# Predictions of a model fitted to DFT (not simulated directly)

## interface between Sb(0001) and Al<sub>2</sub>O<sub>3</sub>(01−12) (corundum structure)
ML-r²SCAN+rVV10 results
remark: this method failed a lab check
interfacial work of separation: 0.38 J/m²

## TiO<sub>2</sub>(100) (P4<sub>2</sub>/mnm)/Rb<sub>3</sub>AuO(110) (Pm-3m) interface
ML-r²SCAN+rVV10 with HSE06 band edges results
valence band offset of TiO<sub>2</sub> with respect to Rb<sub>3</sub>AuO: -2.49 eV

## GeNb<sub>2</sub>Ni (P2<sub>1</sub>/m, #11)
ML-r2SCAN meta-GGA results
formation energy: -0.42 eV/atom

## BaCa<sub>4</sub>O<sub>5</sub> (R-3m, #166)
ML-r2SCAN meta-GGA results
high-frequency dielectric constant ε<sub>∞</sub> (r2SCAN): 3.69